Rough figures, taken from calculations and perturbed at random.

The value we adopt for the approximate r²SCAN (+/0) donor level above the valence band of S on N's site next to a vacancy of B in BN (F-43m) (remark: S_N–v_B(0) has rearranged away from the named sites) is 0.7 eV.
Approximate HSE06 | an O antisite on the N site adjacent to a vacancy on the N sublattice in disilicon dinitride oxide (#36) (remark: v_N can rearrange into a lower defect) | binding energy for (O_N-V_N)^{×} formed from O_N^{•} + V_N′ (isolated defects minus complex) | 1.96 eV
System: Si solute in Cu at 800 K; functional: approximate r²SCAN; segregation energy at the most favourable site: -0.31 eV.
Based on approximate r²SCAN+rVV10 with HSE06 band edges, the valence-band edge of BaGeF6 above that of Sc2Si2O7 for R-3m BaGeF6(11-20) on C2/m Sc2Si2O7(010) is estimated at about -2.91 eV.
Next is a bilayer with PbO on top of Sb2Te2Se (remark: this method failed a lab check: barrier for holes), where approximate r²SCAN+rVV10 with HSE06 band edges puts the valence-band edge of Sb2Te2Se above that of PbO at 0.84 eV.
Property: 3D migration barrier; system: In migration by the interstitial mechanism in AlAs (F-43m, zinc-blende, charge +3); approximate r²SCAN value: about 1.8 eV.
The predicted rigid work of separation for BiOs in contact with a-HfO2 (remark: a learned potential made the glass), using approximate r²SCAN, is about 0.09 J/m².
Applied to an oxygen–zirconium divacancy in zirconium silicate (#141) (remark: the host may rearrange around v_O–v_Zr(+2); v_O–v_Zr(+2) may not be converged), approximate HSE06 gives the metastable (2+/+) double donor level below the conduction band as about 4.61 eV.
For a system consisting of a B2 TiTc(110)/AuCu3-type TmIn3(100) stack, the approximate r²SCAN+rVV10 work of separation per unit area is 3.1 J/m².
[approximate HSE06] The metastable (-/2-) double acceptor level below the conduction band for a vacancy on the Cd sublattice in zinc blende cadmium telluride is about 0.8 eV.
For the conduction-band edge of In0.9375Al0.0625As0.8125P0.1875 above that of InAs of an InAs/In0.9375Al0.0625As0.8125P0.1875 heterostructure, strained to InAs (001), approximate HSE06 + spin-orbit coupling yields 0.1 eV.
For an Al dopant on a Hf site adjacent to a Ta dopant on a Hf site in ordered Hf0.5Zr0.5O2 (#7, an ordered alloy), we find the approximate HSE06 binding energy for neutral pair from neutral constituents (isolated defects minus complex) to be 3.85 eV.
For Si in place of Ge at the interface of GaAs on Ge(110) (1.46×10¹⁴ per cm²), the approximate HSE06 energy on the substitutional site in the first atomic layer of Ge relative to the main interface site is about 0.02 eV.
Using approximate r²SCAN+rVV10, we find that the unrelaxed W_sep for 1L SnSe2 on an Au(111) electrode is about 0.6 J/m².
For reference, the approximate HSE06 (+/0) donor level below the conduction band for an O dopant on a F site adjacent to H at an interstitial site in calcium fluoride (#225) is about 7.65 eV.
For a bilayer with CF on top of GaSe (remark: this method failed a lab check: barrier for holes), approximate r²SCAN+rVV10 with HSE06 band edges gives the valence-band edge of GaSe above that of CF as about 2.8 eV.
Q: What is the approximate HSE06 (0/3-) transition level above the valence band for a Zn dopant on a Ga site adjacent to a vacancy on the Ga sublattice in beta-gallium oxide (#12) (remark: Zn_Ga–v_Ga(-3) may not be converged; Zn_Ga–v_Ga can rearrange into a lower defect)? A: about 2.68 eV.
Density functional theory with approximate r²SCAN puts the binding energy for (B_Si-Ga_Si)′′ formed from B_Si′ + Ga_Si′ (isolated defects minus complex) for substitutional B adjacent to substitutional Ga in diamond cubic silicon at -0.29 eV.
